ML-r²SCAN gives a Mo$_{3}$W electrode on a-ZrO$_{2}$, with 7 O/nm² at the interface (remark: a learned potential made the glass; this method failed a lab check) an effective work function of 4.31 eV.

ML-HSE06 predicts that substitutional Ba on the Mg site (Ba$_{Mg}$) in MgGeN$_{2}$ (magnesium germanium nitride) (space group I$\bar{4}$2d, no. 122) (remark: further charges may be stable) has a transition level above valence band (+1/0) of 0.76 eV.

ML-r²SCAN gives Zr5CoSn3 (space group P63/mcm) an estimated band gap of 0.00 eV.

ML-HSE06 gives C$_{11}$H$_{20}$AuBrF$_{4}$O (space group P$\bar{1}$, no. 2) an estimated band gap of 4.88 eV.

ML-r²SCAN gives a Sr$_{3}$Nb electrode on a-HfO$_{2}$ (remark: a learned potential made the glass) a unrelaxed work of separation of 2.69 J/m².

ML-r²SCAN gives In1 Pd2 Se3 (space group P$\bar{3}$m1, no. 164) a plasma frequency of 2.73 eV.

ML-r²SCAN predicts that Y5Cr5Sb8Se2 (space group Pmc21) has a shear modulus of 42.7 GPa.

ML-r2SCAN with HSE06 band edges gives V3Sb on ZnO(000-1) (remark: this method failed a lab check) an electron barrier of 0.10 eV.

ML-r²SCAN gives Au1 P2 Pd5 (space group Immm, no. 71) a bulk modulus of 156 GPa.

ML-r2SCAN+rVV10 gives SrZnSi2Pt (space group P3) a bulk modulus of 99 GPa.

ML-r²SCAN gives a dilute Sr solute in Ag (space group P63/mmc) a heat of solution from its element of 0.11 eV.

ML-r²SCAN predicts that a crystalline Zr$_{3}$TcC$_{4}$ electrode on a-Al$_{2}$O$_{3}$ (remark: a learned potential made the glass) has a unrelaxed work of separation of 1.48 J/m².

ML-r2SCAN+rVV10 predicts that amorphous aluminum-silicon-tellurium-selenium (34 at.% Al, 27 at.% Si, 17 at.% Te and 22 at.% Se) (remark: a learned potential made the glass) has a formation energy of -0.35 eV/atom.

ML-r²SCAN gives Ba3B2N4 (space group I4122) a mean electron mass of 0.80 electron masses.

ML-r2SCAN and r2SCAN+rVV10 gives CO (carbon monoxide) (space group Pmn2$_{1}$, no. 31) a static permittivity of 3.62.

ML-r2SCAN+rVV10 gives CuZn(110) on a RuO$_{2}$(101) substrate (remark: this method failed a lab check) a work of separation of 1.94 J/m².

ML-r²SCAN predicts that Ge3B3N7 (space group Cmc21) has an energy of formation of -0.54 eV per atom.

ML-r²SCAN gives a neutral Ir vacancy (V$_{Ir}$) in Ir6 O19 Sr7 (space group C2/m, no. 12) (at the Ir-rich extreme) a defect formation energy of 0.76 eV.

ML-r²SCAN predicts that CuVTi (space group Cmme) has a plasma frequency of 3.60 eV.

ML-r²SCAN predicts that Bi1 O4 Sc1 (space group C2/c, no. 15) (at a temperature of 300 K) has an isotopically pure lattice thermal conductivity of 4.1 W/(m K).

ML-r²SCAN predicts that the CuS$_{2}$/diamond(111) interface has an interface energy of 3.10 J/m².

ML-r2SCAN+rVV10 gives HoNpCl6 (space group P1) an energy of formation of -2.54 eV per atom.

ML-r²SCAN predicts that an isolated Co impurity in fcc copper has a heat of solution from its element of 0.53 eV.

ML-r²SCAN gives ScSiO2N (space group Pna21) a mean electron mass of 4.7 electron masses.

ML-r²SCAN gives Ga7 In3 Ir9 Zr9 (space group P6/mmm, no. 191) an estimated band gap of 0.00 eV.

ML-r²SCAN gives the (1 0 1) surface plane of Lu1 N2 O1 Ta1 (space group P2$_{1}$, no. 4) (from the bulk band edges) an ionization potential of 5.59 eV.

ML-r2SCAN, quasi-harmonic to first order gives Ni7Sr8Mg9 (space group R-3m) a mean linear thermal expansion at 300 K by r2SCAN of 18.2 10⁻⁶/K.

ML-HSE06 gives Ba2 Hg1 Se5 (space group Pnma, no. 62) an electronic permittivity of 6.30.

ML-r2SCAN+rVV10 predicts that Bi1 Sc1 Te3 (space group R3m, no. 160) has an energy of formation of -0.83 eV per atom.

ML-r2SCAN+rVV10 gives VC$_{10}$N$_{2}$H$_{10}$Cl$_{6}$ (space group P$\bar{1}$, no. 2) a mean electron mass of 13.3 electron masses.

ML-r²SCAN gives amorphous As59Al41 oxide (remark: a learned potential made the glass) an estimated gap with tail states of 3.56 eV.

ML-r²SCAN gives Cu2 La5 S24 Tl1 Zn14 (space group P6$_{3}$/mmc, no. 194) (at a temperature of 300 K) an isotopically pure lattice thermal conductivity of 1.13 W/(m K).